crystal, space group, functional, maximum on-site magnetic moment [Bohr magnetons]
Ru2CaO4, Cmcm, ML-r2SCAN meta-GGA, 0.74